Surrogate-model predictions.

We ran ML-r²SCAN on SrBi(MnO4)2 [P-1, no. 2] and found that its vibrational free energy (200 K) is 52.9 meV/atom. We ran ML-r2SCAN+rVV10 on CaMgSe2 [Fd-3m, no. 227] and found that its vibrational free energy (200 K) is 6.6 meV/atom. We ran ML-r2SCAN+U on HfV3Bi3PO12 [Cmm2, no. 35] and found that its vibrational free energy (200 K) is 52.8 meV/atom. We ran ML-r²SCAN on Sr3Mg3P2NF3 [P1, no. 1] and found that its vibrational free energy (200 K) is 27.5 meV/atom. When RbTh2P3 [P-3m1] is calculated with ML-r2SCAN+rVV10, the vibrational free energy (200 K) is 3.2 meV/atom. We ran ML-r²SCAN on TlTi(SO4)Br [P21/c] and found that its vibrational free energy (200 K) is 43.0 meV/atom. When Ag2GeO2 [C2/c] is calculated with ML-r²SCAN, the vibrational free energy (200 K) is 20.7 meV/atom. When Ca2Ti3O8 [C2/m, no. 12] is calculated with ML-r²SCAN, the vibrational free energy (200 K) is 59.5 meV/atom.